## Ga(010) on C(111) (diamond structure)
ML-r²SCAN+rVV10 results
remark: this method failed a lab check
separation work: 0.8 J m-2

## Cu2PbSnS4 (I-42m), Cu migration by the interstitial mechanism, charge: 1, path: the easiest
ML-HSE06 on a learned potential's paths results
migration barrier: 0.2 eV

## film of crystalline Pt3Nb on a-Al2O3, interfacial oxygen 7 nm⁻²
ML-r2SCAN meta-GGA results
remark: a learned potential made the glass; this method failed a lab check
EWF: 6.0 eV

## ML GaTe supported on Cd(0001)
ML-r²SCAN+rVV10 with HSE06 band edges results
remark: this method failed a lab check
electron injection barrier: 0.4 eV

## Sr3Zn2PbSe2O10 (P-1), interstitial H, in the growth that favours it most
ML-r²SCAN with HSE06 band edges results
remark: further charges may be stable
E_form (E_F at midgap): 0.9 eV

## BL VO(OH)2
ML-r²SCAN+rVV10 results
remark: this method failed a lab check
work of adhesion (W_ad): 0.93 J m-2

## TlRh5S8 (P2/m)
ML-r2SCAN meta-GGA results
r2SCAN electronic dielectric constant: 16

## InGaAs2(110) with an ErGa3 overlayer
ML-r2SCAN meta-GGA results
energy per unit interface area: 0.3 J m-2

## Sr3CaTi4Te4O24 (P3c1)
ML-r2SCAN meta-GGA results
remark: without LO-TO splitting
highest optical phonon frequency at Γ: 835 1/cm

## Bi(0001) on Li3PO4(110) (lithiophosphate structure)
ML-r²SCAN+rVV10 with HSE06 band edges results
electron injection barrier: 5.1 eV

## GaNiIr(01-14) surface (P-3m1)
an ML model of the study of adsorption in HSE06 (starting from r²SCAN's structures) results
adsorption energy E_ads of H at the HSE06 level: -0.8 eV

## Sc2Ta3Ga4 (Pnma)
ML-r2SCAN meta-GGA results
K_0: 137 GPa

## PbI2(0001) with a BaSiF6(11-20) overlayer
ML-r²SCAN+rVV10 with HSE06 band edges results
valence band offset ΔE_v (positive if lower in PbI2): -3.9 eV

## ML Sb2Te3 supported on Ag(110)
ML-r²SCAN+rVV10 with HSE06 band edges results
remark: this method failed a lab check
electron injection barrier: -0.3 eV

## CrNi9Cu2(001) surface (P4/mmm)
ML-r2SCAN meta-GGA results
work function: 4.6 eV

## GaAsSe glass (atomic ratio Ga:As:Se = 40:15:45)
an ML model of a learned potential results
density: 4.6 g/cm3